Learned estimates of DFT results.

With ML-DFT-r2SCAN, we obtain for LaIrAl2 [Cmcm] a speed of sound (transverse waves) of 2.21 km s⁻¹.
With ML-r2SCAN+rVV10, we obtain for Ba3 Ca1 Te4 [Cmmm] (300 K) a heat-capacity-weighted phonon–phonon linewidth in per cent of frequency of 1.51.